According to ML-r2SCAN with HSE06 band edges, the NiGe/c-BN(001) metal-semiconductor junction (remark: this method failed a lab check) has a ΦBn of 3.3 eV.
According to ML-DFT-r2SCAN, the (10-11) surface of La2Ni3Ru (space group R-3m) has an E_vac − EF of 2.6 eV.
At the ML-r2SCAN+rVV10 with HSE06 band edges level, hexagonal Sr(10-10) on a rhombohedral CdCN2(01-12) substrate (remark: this method failed a lab check) shows a ΦBn of 1.2 eV.
According to ML-r2SCAN+rVV10, monoclinic K2AlOHF5 (space group #3) has an effective mass of a hole (m*h) of 28 m_e.
According to ML-r2SCAN+rVV10 with HSE06 band edges, a Mo(110) coating on PbWO4(101) (scheelite type) has a ΦBn of 1.4 eV.
At the ML-DFT-r2SCAN level, rhombohedral Ca3Si9B36C (space group #160) shows an estimated band gap of 1.7 eV.
According to ML-DFT-r2SCAN, non-crystalline BaTiNi (atomic ratio Ba:Ti:Ni = 60:33:7) (remark: a learned potential made the glass) has a formation energy of 0.1 eV/atom.
At the ML-r2SCAN+rVV10 with HSE06 band edges level, tetragonal ZrH2(101) on a cubic CdTe(100) substrate (remark: this method failed a lab check) shows a ΦBn of 0.3 eV.
At the ML-DFT-r2SCAN level, the a-Al2O3–La3Ti interface, with 2 O/nm² at the interface (remark: a learned potential made the glass; this method failed a lab check) shows a gate electrode EWF of 3.3 eV.
According to ML-DFT-HSE06, triclinic Ba4Mo3As8WO32 (space group #2) has a high-frequency dielectric constant ε∞ of 3.3.
At the ML-r2SCANh level, tetragonal HgBeS2 (space group #122) shows a static εr of 13.
According to ML-DFT-r2SCAN, Ca3SeO6 (space group R-3) (remark: without LO-TO splitting) has a highest phonon wavenumber at q = 0 (without LO–TO splitting) of 720 cm⁻¹.
According to ML-r2SCAN+rVV10 with HSE06 band edges, a Br atom occupying a Se lattice site in cubic PbSe (space group #225) (remark: further charges may be stable) has a trap level Et − Ev (+/0) of 0.7 eV.
At the ML-DFT-r2SCAN level, the (0001) surface of SiBiSe (space group P-62m) shows a surface formation energy of 0.1 J/m².
According to ML-r2SCAN+U, monoclinic NaFeCu2WO6 (space group #15) (absolute temperature 300 K) has an isotopically pure κph of 4 W/m-K.
According to an ML model of the study of a defect (r2SCAN, against HSE06's band edges), F at an interstitial site in hexagonal InTa7O19 (space group #188) (remark: further charges may be stable) has a defect formation enthalpy at mid-gap EF under the growth conditions most favourable to the defect of 1.3 eV.